Output of a DFT surrogate for possibly hypothetical materials:

## Y2MgPtO6 (space group P21/c), Pt on Mg's site, in the growth that favours it most
ML-r2SCAN with HSE06 band edges results
remark: further charges may be stable
formation energy with Fermi level at valence band top (charge +2): -1.47 eV

## W7SnS16 (space group P-6m2), tin vacancy, at the defect's most favorable μ limit
ML-r2SCAN+rVV10 with HSE06 band edges results
remark: further charges may be stable
formation energy with Fermi level at valence band top (charge +2): 2.12 eV